Neural-network predictions for materials that may not exist.

Within ML-r²SCAN, Zr4Ta8B3 (space group Pmn2_1) is found to have a bulk modulus K of 178 GPa.

Within ML-r²SCAN, Pm2Tl2Cl2O11 (space group I4_1/a) is found to have a valence-band hole effective mass of 5 m0.

amorphous tungsten-aluminum alloy (90 at.% W and 10 at.% Al) was studied in ML-r²SCAN (remark: a learned potential made the glass), where its formation energy equals 0.4 eV atom⁻¹.

Ge4O3Se (space group P-1) was studied in ML-r²SCAN+D4, where its shear modulus equals 20 GPa.

amorphous Ge41Se44S15 was studied in ML-r²SCAN+rVV10 (remark: a learned potential made the glass), where its Young's modulus E equals 24 GPa.

Within ML-r²SCAN+rVV10 with HSE06 band edges, RuAl(110) deposited on LiTaO3(10−10) (lithium niobate structure) is found to have a φ_Bn of 1.4 eV.

Within ML-r²SCAN+U, Sr23CaAl24O72 (space group Cm) is found to have a formation energy from the elements of -3.0 eV atom⁻¹.

A neutral S-site vacancy in Bi4HgS7 (space group Imm2) (S-rich growth conditions) was studied in ML-r²SCAN+D4, where its formation energy E_f equals 1.2 eV.

Within ML-GGA-PBEsol, PdCr2O4 (space group P4/mbm) is found to have a room-temperature resistivity of 34 μΩ cm.

Substitutional C on the O site in Li2Mg2(SO4)3 (space group Pbcn) was studied in ML-HSE (remark: further charges may be stable), where its acceptor ionization energy (0/-1) equals 4.9 eV.

Within ML-r²SCAN+U, CsNp3O9 (space group P-1) is found to have an electron effective mass m* of 4 m0.

an Al0.8125Ga0.1875As0.8125Sb0.1875/CdMgSe (Cd content 6.25%) heterostructure grown on GaAs(001) was studied in ML-HSE06 + SOC (remark: this method failed a lab check), where its valence band offset of the first layer with respect to the second layer equals 1.8 eV.

NaAl3O4(OH)2 (space group R3m) was studied in ML-r²SCAN, where its total (electronic + ionic) dielectric constant equals 9.

amorphous Si73B17Al10 oxide was studied in ML-r²SCAN+rVV10 (remark: a learned potential made the glass), where its formation energy equals -2.9 eV atom⁻¹.

the TiZn2/4H-SiC(000-1) metal-semiconductor junction was studied in ML-r²SCAN with HSE06 band edges (remark: this method failed a lab check), where its φ_Bn equals 1.3 eV.

Within ML-r²SCAN, Sc6O (space group P-31c) is found to have a shear modulus of 42 GPa.